# Values estimated by a neural network for materials that may not exist (not simulated directly)

| Formula | Symmetry | Case | Theory | Remark | Result |
|---|---|---|---|---|---|
| Mg8Te3Pd2Pt | R-3m | - | ML-r2SCAN | - | elastic shear modulus 22.2 GPa |
| cubic SrSe(100) covered by cubic InAs(110) | - | - | ML-r²SCAN+rVV10 | this method failed a lab check | work of interfacial separation 0.37 J m⁻² |
| triclinic C₈H₅BrN₂S | P1̄ | - | ML-r²SCAN+rVV10 | - | bulk elastic modulus 12.4 GPa |
| (102̄)-oriented monoclinic KCr₃O₈ surface | P2₁/c | - | ML-r²SCAN+U+rVV10 | - | VBM depth below vacuum 6.66 eV |
| rhombohedral Li₂HfTeO₆ | R3 | - | ML-PBEsol | - | bulk elastic modulus 134 GPa |
| monoclinic C₇H₈KNO₃ | Pm | - | ML-HSE06 | - | ε_inf 2.52 |
| orthorhombic HgBeS₂ | Pna2₁ | S interstitial (Sᵢ) | ML-HSE06 | further charges may be stable | (1+/0) level relative to the valence band maximum 0.77 eV |
| (0001)-oriented hexagonal Mg₆AuAl₃ surface | P6₃mc | - | ML-r2SCAN | - | surface energy per unit area 0.72 J m⁻² |
| (102)-oriented tetragonal YNd₂O₄Cl surface | P4/mmm | from the bulk band edges | ML-HSE06 | 4f levels left out | VBM depth below vacuum 6.15 eV |
| AlVO4 | C2/m | interstitial Al | ML-HSE06 | further charges may be stable | (0/1-) level relative to the valence band maximum 3.85 eV |
| tetragonal SnO₂(100) covered by trigonal Te(101̄0) | - | - | ML-r²SCAN+rVV10 | this method failed a lab check | work of interfacial separation 0.34 J m⁻² |
| tetragonal Cs₂SiSe₃ | P4₃22 | - | ML-r²SCAN+rVV10 | - | estimated bandgap energy 2.76 eV |